# A fitted model's guesses for materials that may not exist (not first-principles results)

Calculations on Ir(111) deposited on calcium hexaboride-type LaB₆(111) with ML-r²SCAN+rVV10 (remark: this method failed a lab check) yield a work of separation W_sep of 3.07 J/m^2. Calculations on Pd(001) deposited on rock salt-type TiC(001) with ML-r²SCAN+rVV10 (remark: this method failed a lab check) yield a work of separation W_sep of 3.29 J/m^2. With ML-r²SCAN+rVV10, we obtain for Ga(010) on Si3N4(10−10) (α-silicon nitride structure) (remark: this method failed a lab check) a work of separation W_sep of 1.96 J/m^2. Calculations on K(110) deposited on TiSi-ended Mn5Si3-type Ti₅Si₃(101̄1) with ML-r²SCAN+rVV10 (remark: this method failed a lab check) yield a work of separation W_sep of 0.96 J/m^2. Calculations on TiN(001) on LaOBr(001) (matlockite structure) with ML-r²SCAN+rVV10 (remark: this method failed a lab check) yield a work of separation W_sep of 0.32 J/m^2. Calculations on La(111) on Nb2O5(111) (B-type pentoxide structure) with ML-r²SCAN+rVV10 (remark: this method failed a lab check) yield a work of separation W_sep of 2.72 J/m^2. Calculations on Cd(0001) deposited on ilmenite-type ZnTiO₃(0001) with ML-r²SCAN+rVV10 (remark: this method failed a lab check) yield a work of separation W_sep of 0.79 J/m^2. With ML-r²SCAN+rVV10, we obtain for Re(0001) deposited on fluorite-type PbF₂(111) (remark: this method failed a lab check) a work of separation W_sep of 0.89 J/m^2.